| Formula | Space group | Theory | Estimated Eg [eV] |
|---|---|---|---|
| NaAgAu2Ti2O6 | Pm | ML-DFT-HSE06 | 1.90 |